Surrogate-model predictions

Be(10-10) on a Ga₂AsP(112) [zincblende (110)] substrate by ML-predicted r²SCAN+rVV10 (remark: this method failed a lab check: work of separation) -> work of interfacial separation 1.5 J m⁻²
Fd-3m Ge(100) on P4/nmm ThOS(001) by ML-predicted r²SCAN+rVV10 -> work of interfacial separation 1 J m⁻²
Ni₃C(11-23) on a NiGe(001) substrate by ML-predicted r²SCAN+rVV10 -> work of interfacial separation 3.3 J m⁻²
ScNbO₄(110) on a Rh₂O₃(001) substrate by ML-predicted r²SCAN+rVV10 -> work of interfacial separation 1.4 J m⁻²
NiAl(110) on a rhombohedral MoS₂(0001) substrate by ML-predicted r²SCAN+rVV10 (remark: this method failed a lab check: work of separation) -> work of interfacial separation 0.5 J m⁻²
Pd(001)/Ti-terminated Ti₅Si₃(10−11) by ML-predicted r²SCAN+rVV10 (remark: this method has passed no lab check, and failed one on pairs that react) -> work of separation (WoS) 5 J m⁻²
R-3c NaNO3(11-20) on R3m MoS2(0001) by ML-predicted r²SCAN+rVV10 -> work of interfacial separation 0.2 J m⁻²
P4/mmm MnPt(001) on Fd-3m TiW(111) [bcc (111)] by ML-predicted r²SCAN+rVV10 -> work of interfacial separation 4.7 J m⁻²
Ti₂Se(100) on a Ta(110) substrate by ML-predicted r²SCAN+rVV10 -> work of interfacial separation 3.8 J m⁻²
Fd-3m LaMg2(111) on Fm-3m Th(111) by ML-predicted r²SCAN+rVV10 -> work of interfacial separation 2 J m⁻²
I-43d Y2C3(110) on R-3 Mo3Te4(01-12) by ML-predicted r²SCAN+rVV10 -> work of interfacial separation 1.7 J m⁻²
LaCu₂(0001) on a PaN(111) substrate by ML-predicted r²SCAN+rVV10 -> work of interfacial separation 3.1 J m⁻²